Estimates, from a fitted model

For each compound: ML-estimated band gap energy [eV]; ML-estimated temperature of fusion [K]; ML-estimated Hill shear modulus [gigapascals]; ML-estimated zero-frequency dielectric constant
NaAg2SbSe4 | 1.56 823 9.8 14.0
RuSi0.2Ge0.8 | 0.18 1757 82 46.7
Ga2Ag0.4Cu0.6S3.5 | 2.41 1304 28.9 9.1
Ba2As1.51Bi0.49Se5 | 1.25 1129 17.9 27.4
EuYbCuS2.7O0.3 | 1.70 1520 34.0 15.6
Cs2Cd3Fe8B8O28 | 2.15 1370 47.7 11.6
AsOsS0.96O0.04 | 1.30 1664 122 21.2
Rb3Eu3Sc2Cr6O27 | 1.94 1384 23.9 9.4
K2H2PtO4 | 2.48 864 19.0 7.3
Ta3Tl17Sn2S20 | 1.75 852 8.8 28.5
YbGa4Fe3O12 | 2.26 1681 83 21.3
RbH2(BrO3)3 | 5.15 465 11.1 6.8
TlTaS5 | 1.58 964 12.8 14.5
Ag3TeBr | 0.79 889 11.4 18.3
Li2Eu3Ge2Se8 | 1.98 1191 18.4 11.3
P2Cr2O3 | 1.16 1520 55 10.4